compound & symmetry & system & theory & isochoric heat capacity [MJ/(m³ K)] \\
\hline
Ag$_{3}$NbS$_{2}$O$_{2}$ & Cmm2 & temperature: 300 K & ML-r2SCAN+rVV10 & 1.74 \\
CrSn$_{7}$Te$_{2}$O$_{10}$ & Pm & temperature: 300 K & ML-r2SCAN+rVV10 & 1.98 \\
Pb$_{5}$Bi$_{2}$O$_{10}$ & P$\bar{3}$m1 & temperature: 300 K & ML-DFT-r2SCAN & 2.05 \\
CaZnSnO4 & Imma & at 300 K & ML-DFT-r2SCAN & 2.45 \\
MoNdO10PrY2 & P-1 & at T = 300 K & ML-DFT-r2SCAN & 2.37 \\
BaSnRuO6 & P-31c & at 300 K & ML-DFT-r2SCAN & 2.08 \\
BeGa$_{2}$Te$_{4}$ & I$\bar{4}$2m & temperature: 300 K & ML-r2SCAN+rVV10 & 1.33 \\
Y$_{4}$In$_{11}$TeS$_{14}$ & C2/c & temperature: 300 K & ML-r2SCAN+rVV10 & 1.52 \\